Predictions of a model fitted to DFT for real and hypothetical materials (not first-principles results)

With ML-DFT-HSE06, we obtain for B_Te in trigonal BaGeTeO6 in P312, trigonal (remark: further charges may be stable) a (-1/0) acceptor level above the valence band of 1.8 eV.

With ML-r2SCAN with HSE06 band edges, we obtain for CuGa2 in contact with BAs(110) (remark: this method failed a lab check) an electron injection barrier of 1.6 eV.

Calculations on the (130) surface of As5Se in Imm2 with ML-r2SCAN+rVV10 yield a work function of 4.7 eV.

With ML-DFT-r2SCAN, we obtain for a (0001)-oriented surface of rhombohedral CeTh7O16 in R-3m, rhombohedral an ionization potential of 6.0 eV.

Calculations on tetragonal BaTbMo12Pt2 in I4mm, tetragonal with ML-DFT-r2SCAN yield a bulk modulus B of 148 GPa.

Calculations on a (24-1)-oriented surface of monoclinic AsTeO5 in C2/c, monoclinic with ML-DFT-r2SCAN yield a surface energy per unit area of 0.3 J/m2.

Calculations on tetragonal Ba8Y3AgRh6 in P4/mnc, tetragonal with ML-DFT-r2SCAN yield a room-temperature resistivity of 79 μΩ-cm.

Calculations on orthorhombic Cs3SnBi7Se14 in Fmm2, orthorhombic with ML-DFT-r2SCAN yield a shear modulus G of 13 GPa.